Machine-learning estimates, not calculations

- I41md NbAs(103) on I4/mmm VNi3(001): ML-predicted r²SCAN+rVV10 interfacial work of separation 3.6 J m⁻²
- Sr(111) on VN(001) (rock salt structure): ML-predicted r²SCAN+rVV10 (remark: this method has passed no lab check, and failed one on pairs that react) interfacial work of separation 1.3 J m⁻²
- Pnma IrGe(011) on Pm-3m TbHg(100): ML-predicted r²SCAN+rVV10 interfacial work of separation 3.5 J m⁻²
- ZrO₂(110) (Fm-3m) on In₄Sn₃O₁₂(001) (P-1): ML-predicted r²SCAN+rVV10 interfacial work of separation 1.8 J m⁻²
- Pd(110) (Fm-3m) on Sn(100) (I4₁/amd): ML-predicted r²SCAN+rVV10 interfacial work of separation 3.5 J m⁻²
- Nb(100) (Im-3m) on Ni₂Ge(100) (Pnma): ML-predicted r²SCAN+rVV10 interfacial work of separation 3.8 J m⁻²
- P21/m HfTe3(001) on P63/mmc Ru(10-10): ML-predicted r²SCAN+rVV10 interfacial work of separation 2.1 J m⁻²
- TiW(111) (Fd-3m) [bcc (111)] on Pr₂O₂Se(01-11) (P-3m1): ML-predicted r²SCAN+rVV10 (remark: this method failed a lab check: work of separation) interfacial work of separation 1.9 J m⁻²